| compound | space group | case | functional | remark | result |
|---|---|---|---|---|---|
| YAg on AlGaN2(000-1) | - | - | ML-r2SCAN with HSE06 band edges | this method failed a lab check | ΦBn 1.6 eV |
| tetragonal V2Cu2Ni5Pd3 | #139 | - | ML-r2SCAN meta-GGA | - | plasma energy ħω_p 3.2 eV |
| bilayer PdSeO3 | - | - | ML-r2SCAN+rVV10 | this method failed a lab check | separation energy per unit area 0.41 J m-2 |
| interface of AlAs with InxGa1−xP (x = 0.875), coherently strained to (001)-oriented GaAs | - | - | ML-HSE06+SOC | this method failed a lab check | valence band offset (AlAs relative to In0.875Ga0.125P) -0.2 eV |
| orthorhombic TlAg2I3 | #63 | - | ML-HSE06 hybrid DFT | - | predicted bandgap 3.1 eV |
| tetragonal Ca7Tl6N2F14 | #139 | - | ML-r2SCAN meta-GGA | - | electron band mass 0.5 m_e |
| tetragonal SrPt4Ge2 | #136 | - | ML-r2SCAN meta-GGA | - | formation energy per atom -0.7 eV per atom |
| amorphous Ga18Te75S7 | - | - | an ML model of a learned potential | - | mass density (ρ) 5.4 g/cm3 |
| Ti6NiZn5 | Immm | neutral Ni vacancy, Ni-rich | ML-r2SCAN meta-GGA | - | ΔEf 2.0 eV |
| SrMg2Al2 | I4/mmm | - | ML-r2SCAN meta-GGA | - | formation energy per atom -0.2 eV per atom |
| Ag(Tl) alloy at 500 K | - | - | ML-r2SCAN meta-GGA | - | grain boundary segregation free energy -0.3 eV |
| monoclinic Ag2HgSnTe2Se2(2 0 -1) surface | #5 | - | ML-r2SCAN meta-GGA | - | surface formation energy 0.2 J m-2 |